Machine-learning estimates, not calculations

- tetragonal strontium titanate, W–vacancy complex (W_Sr–V_Sr): ML-predicted HSE06 hybrid DFT (remark: shallow levels aren't counted) transition level ε(3+/2+) measured from the VBM 0.11 eV